Estimates, from a fitted model

# ML-estimated fundamental gap [eV]; ML-estimated Debye temperature Θ_D [K]; ML-estimated bulk modulus [gigapascals]; ML-estimated hardness H [HV]; ML-estimated total thermal conductivity [W/m·K]
Hf₀.₉₇Ru₀.₀₃O₂ is 4.49, 470, 200, 1108, 7.6
Ca3Si0.49Ge0.51O is 0.81, 440, 67, 546, 1.41
Rb₃.₆₈Dy₂Cu₀.₃₂Se₅ is 2.25, 180, 28.7, 135, 0.94
YVBi2O7 is 2.65, 300, 75, 433, 1.57
F₀.₉₉Ga₀.₄₅Ni₀.₅₅O₂ is 2.11, 390, 44.4, 523, 4.76
Zn0.8Cd0.2GeP2 is 1.99, 410, 79, 1028, 14.4
Ni₁₀Si₁₆(B₂O₁₇)₃ is 4.88, 670, 125, 1220, 4.55
AsIrO₄ is 1.99, 390, 140, 1146, 14.8
Cd₀.₉Mn₀.₁Ga₂O₄ is 3.40, 440, 184, 912, 6.7
SnSe₀.₀₂S₀.₉₈ is 1.10, 220, 35.0, 69, 1.30
LaGa₃(BO₃)₄ (R32) is 6.03, 540, 168, 1073, 4.20
Ag₆TaNbSe₈ is 1.87, 150, 26.6, 139, 0.59
Lu₀.₉₂Eu₀.₀₈PO₄ is 8.38, 480, 166, 798, 7.5
In₀.₁₉P₀.₅Ga₀.₈₁As₀.₅ is 1.83, 350, 77, 666, 7.4
Li1.8S0.2Se0.8 is 3.63, 400, 35.7, 193, 4.68
KCdP is 1.05, 260, 35.2, 214, 3.48
Tl₃NaSi₃S₈ is 2.70, 180, 22.5, 105, 0.61
AgBiBaSe₂.₉₁Te₀.₀₉ is 0.94, 180, 38.7, 119, 0.358
Fe₁.₉Mn₀.₁P₄Pb₃O₁₆ is 2.55, 350, 64, 496, 2.01
CsSrPO4 is 7.21, 320, 53, 314, 1.41
HfNa2S3 is 3.09, 290, 42.3, 192, 1.95
SrCaPdO3 is 1.57, 450, 109, 714, 3.43
CdGeSe₆In₂ is 1.95, 190, 33.9, 249, 0.95
Zn₁₀Se₇S₃ is 2.82, 290, 69, 165, 7.0
EuYCuS3 is 1.93, 280, 58, 239, 1.44
Zn₀.₉₇Lu₀.₀₃O is 3.26, 420, 140, 477, 20.4
SiH₉C₂NO is 6.81, 320, 11.1, 141, 2.38
In₀.₂₇Ga₀.₇₃CuS₁.₆₄Se₀.₃₆ (I4̄2d) is 1.94, 300, 79, 352, 2.42
Ga₁.₇₆Sb₀.₂₄Se₀.₀₆ is 0.77, 250, 55, 281, 9.5
Ho₂SI₂O₁₁ is 4.52, 280, 58, 354, 1.06
KFeCdSe3 is 1.32, 170, 24.3, 121, 1.28
CuGeAsS is 1.23, 310, 76, 472, 4.55